Machine-learning estimates, not calculations

polar orthorhombic HfO₂ (Pca2₁), Cd–P defect pair (Cd_Hf–P_Hf); surrogate HSE06 (remark: shallow levels aren't counted); E(3-/5-) - E_VBM: 5.37 eV